compound	space group	functional	elastic constant (C44) [GPa]
Hg4Te2SeS	I-42m	ML-r2SCAN+rVV10 and r2SCAN	17.5
Pa3Ti6As4P21Ir36	P-6	ML-r2SCAN meta-GGA	87.8
Cu16Ga16Hf3Ge9	Immm	ML-r2SCAN meta-GGA	40.4
Au3Mg7	Pa-3	ML-r2SCAN meta-GGA	28.7
LaNi4Mg12	Im-3	ML-r2SCAN meta-GGA	29.8
Ca4VIn	C2/c	ML-r2SCAN meta-GGA	17.7
AuTaTiN	R-3m	ML-r2SCAN+rVV10	62.7
Sc2YBN	P4/mmm	ML-r2SCAN meta-GGA	93.5
NbTaO5	Pnma	ML-r2SCAN meta-GGA	39.8
TiIn3Mg2S8	R-3m	ML-r2SCAN meta-GGA	22.7
SrSiNi2Ge	Cm	ML-r2SCAN meta-GGA	53.5
Ge3Al8SnS16	R3m	ML-r2SCAN meta-GGA	21.5
YScGa2	Amm2	ML-r2SCAN meta-GGA	44.4
Cr3GaTe6	P3m1	ML-r2SCAN+rVV10	17.4
thallium pyrovanadate	P-3m1	ML-r2SCAN meta-GGA	13.8
GaBa2B4	C2/m	ML-r2SCAN meta-GGA	21.7